Estimated by a model fitted to DFT

crystal  functional  work of separation [J/m^2]
hexagonal Cr2AlC (10-10)/bcc W (110) interface  estimated r2SCAN+rVV10  3.73
hexagonal Ru (10-11)/rhombohedral Ni3C (11-23) interface  estimated r2SCAN+rVV10  5.47